Learned estimates of DFT results for possibly hypothetical materials (not calculations):

crystal, symmetry, functional, electron band mass [m_0]
rhombohedral Ba3Ca4MgGa16O32, R3m, ML-r2SCAN meta-GGA, 0.36
orthorhombic Ba2CdO3, Pmmn, ML-r2SCAN meta-GGA, 0.42
hexagonal Na2PoO3, P63/mcm, ML-r2SCAN meta-GGA, 0.91
triclinic C10H8MgClN3O2, P-1, ML-r2SCAN+rVV10, 6.1
orthorhombic Ta9Nb3Ag4O32, Ibam, ML-r2SCAN meta-GGA, 1.22
triclinic C22H16CdN14O2, P-1, ML-r2SCAN+rVV10, 9.3
RbTlCaBr4, I4mm, ML-r2SCAN+rVV10, 0.85
triclinic KCaFe2Br8, P-1, ML-r2SCAN+U+rVV10, 26.8